{"compound": "Y8P3Se4", "space_group": "No. 12", "system": "(20-1) surface plane", "method": "ML-r2SCAN", "surface energy [J/m2]": 0.71}